Surrogate-model predictions for known or invented materials.

At the ML-r2SCAN+rVV10 level, non-crystalline In₄₅N₄₁H₁₄ (ρ = 2.366 g/cm³) (remark: a learned potential made the glass) shows a formation energy per atom of -0.18 eV per atom.
According to ML-r2SCAN+rVV10, non-crystalline ZrO₂-SiO₂-TiO₂ (27 mol% SiO₂ and 20 mol% TiO₂, balance ZrO₂) (remark: a learned potential made the glass) has a formation energy per atom of -3.39 eV per atom.
At the ML-r2SCAN+rVV10 level, non-crystalline SiO₂-La₂O₃-Al₂O₃ (19.1 mol% La₂O₃ and 12.5 mol% Al₂O₃, balance SiO₂) (remark: a learned potential made the glass) shows a formation energy per atom of -3.28 eV per atom.
At the ML-r2SCAN+rVV10 level, non-crystalline Hf₀.₆₂Zr₀.₃₈O₀.₃₈N₁.₀₈ (remark: a learned potential made the glass) shows a formation energy per atom of -2.26 eV per atom.
At the ML-r2SCAN+rVV10 level, amorphous N59Al27Y14 oxide (remark: a learned potential made the glass) shows a formation energy per atom of -2.04 eV per atom.
According to ML-r2SCAN+rVV10, non-crystalline La₂O₃-HfO₂-Y₂O₃ (34.1 mol% La₂O₃ and 14.1 mol% Y₂O₃, balance HfO₂) (remark: a learned potential made the glass) has a formation energy per atom of -3.77 eV per atom.
At the ML-r2SCAN meta-GGA level, a-Fe₆₁P₁₆Si₁₅W₈ (remark: a learned potential made the glass) shows a formation energy per atom of -0.09 eV per atom.
According to ML-r2SCAN+rVV10, amorphous Ge71Sc16Zr13 oxynitride with 48% N (remark: a learned potential made the glass) has a formation energy per atom of -1.50 eV per atom.
According to ML-r2SCAN+rVV10, non-crystalline Si₀.₅₃Ca₀.₃₂Al₀.₁₅O₀.₉₆N₀.₄₃ (remark: a learned potential made the glass) has a formation energy per atom of -2.56 eV per atom.
At the ML-r2SCAN meta-GGA level, a-Ni₄₄Zr₃₅P₂₁ (remark: a learned potential made the glass) shows a formation energy per atom of -0.75 eV per atom.
According to ML-r2SCAN+rVV10, non-crystalline In₂O₃-SiO₂ (45 mol% SiO₂, balance In₂O₃) (remark: a learned potential made the glass) has a formation energy per atom of -2.16 eV per atom.
At the ML-r2SCAN+rVV10 level, amorphous Ge51Co23K14Sr12 oxynitride with 40% N (remark: a learned potential made the glass) shows a formation energy per atom of -1.34 eV per atom.
At the ML-r2SCAN+rVV10 level, amorphous Zn71Ba18Al11 oxide (remark: a learned potential made the glass) shows a formation energy per atom of -2.04 eV per atom.
According to ML-r2SCAN+rVV10, amorphous Sb26Te51Se23 (remark: a learned potential made the glass) has a formation energy per atom of -0.02 eV per atom.
According to ML-r2SCAN+rVV10, non-crystalline TiO₂-MgO-HfO₂-ZrO₂ (32 mol% MgO, 16 mol% HfO₂ and 8 mol% ZrO₂, balance TiO₂) (remark: a learned potential made the glass) has a formation energy per atom of -3.34 eV per atom.
According to ML-r2SCAN+rVV10, amorphous Hf58Si38Al4 oxide (remark: a learned potential made the glass) has a formation energy per atom of -3.38 eV per atom.
At the ML-r2SCAN+rVV10 level, non-crystalline Se₇₁Te₂₄Ge₅ (remark: a learned potential made the glass) shows a formation energy per atom of 0.05 eV per atom.
At the ML-r2SCAN+rVV10 level, non-crystalline In₂O₃-GeO₂-SnO₂ (32.1 mol% SnO₂ and 23.5 mol% In₂O₃, balance GeO₂) (remark: a learned potential made the glass) shows a formation energy per atom of -1.75 eV per atom.
At the ML-r2SCAN+rVV10 level, non-crystalline La₂O₃/B₂O₃-doped HfO₂ (12.1 mol% La₂O₃ and 2.9 mol% B₂O₃) (remark: a learned potential made the glass) shows a formation energy per atom of -3.72 eV per atom.
According to ML-r2SCAN+rVV10, non-crystalline B₂O₃-SiO₂ (26.1 mol% SiO₂, balance B₂O₃) (remark: a learned potential made the glass) has a formation energy per atom of -2.61 eV per atom.
According to ML-r2SCAN meta-GGA, amorphous Fe64B12Ta17Zr7 (remark: a learned potential made the glass) has a formation energy per atom of 0.05 eV per atom.
At the ML-r2SCAN+rVV10 level, non-crystalline Al₂O₃-B₂O₃-Ta₂O₅ (25 mol% B₂O₃ and 10 mol% Ta₂O₅, balance Al₂O₃) (remark: a learned potential made the glass) shows a formation energy per atom of -3.02 eV per atom.
According to ML-r2SCAN+rVV10, non-crystalline Te₅₅Ge₃₀Si₁₅ (remark: a learned potential made the glass) has a formation energy per atom of 0.06 eV per atom.
At the ML-r2SCAN meta-GGA level, a-Fe₅₈B₂₈W₁₄ (remark: a learned potential made the glass) shows a formation energy per atom of 0.05 eV per atom.